| Crystal | Space group | System | Method | Remark | Result |
|---|---|---|---|---|---|
| amorphous La53Ta47 oxide | - | - | ML-r2SCAN with HSE06's shift | a learned potential made the glass; this method failed a lab check | predicted Tauc gap 5.11 eV |
| F6SnSrZn | #149 | vanadium dopant on a Sn site, at the defect's most favorable μ limit | ML-r2SCAN with HSE06 band edges | further charges may be stable | formation energy (EF = Eg/2) 0.95 eV |
| BaF6IrLi | #14 | - | ML-r2SCAN meta-GGA | without LO-TO splitting | maximum zone-center phonon frequency (no LO-TO splitting) 582 cm⁻¹ |
| CFeS4Sn | #4 | - | ML-r2SCAN+rVV10 | - | predicted band gap 0.95 eV |
| hafnium diarsenide (HfAs2) | #180 | pair of As_Hf and Hf_As antisite defects, charge: 0 | ML-r2SCAN meta-GGA | - | energy required to interchange two atoms on nearby lattice sites 3.92 eV |
| Ca3Y2S6 | C2/m | - | ML-r2SCAN meta-GGA | - | modulus of rigidity 38.0 GPa |
| CaCuLa2(10-11) surface | #164 | - | ML-r2SCAN meta-GGA | - | work function φ 2.75 eV |
| Al8Fe5Ir4Pd4Sn2 | #225 | - | ML-r2SCAN meta-GGA | - | modulus of rigidity 62 GPa |
| amorphous As72Si16Hf12 oxide | - | - | ML-r2SCAN meta-GGA | a learned potential made the glass | DC dielectric constant 8.0 |
| amorphous Ge22Hf15Te63 | - | - | ML-r2SCAN with HSE06's shift | a learned potential made the glass; this method failed a lab check | predicted Tauc gap 0.82 eV |
| Y2MgP | R-3m | (0001) surface | ML-r2SCAN+rVV10 | - | work function φ 3.62 eV |
| Sr2IrZnC | P4/mmm | - | ML-r2SCAN meta-GGA | - | Drude plasma energy ħΩ_p 4.51 eV |
| La6RhTe2 | Pmn21 | - | ML-r2SCAN meta-GGA | - | Drude plasma energy ħΩ_p 1.52 eV |
| amorphous SiO2/HfO2 with an oxide layer of 75% Ta and 25% Nb | - | - | ML-r2SCAN meta-GGA | a learned potential made the glass; this method failed a lab check; the HfO2 is largely crystalline | Vth change -0.207 V |
| SrBiO3(10-1) [P2_1/c] with a RuAl2(111) [Fddd] overlayer | - | - | ML-r2SCAN+rVV10 with HSE06 band edges | - | band offset VBM(RuAl2) − VBM(SrBiO3) 1.27 eV |
| amorphous SiO2/HfO2 with an oxide layer of 50% Cs and 50% Sc | - | - | ML-r2SCAN meta-GGA | a learned potential made the glass; this method failed a lab check; the HfO2 is largely crystalline | Vth change -1.089 V |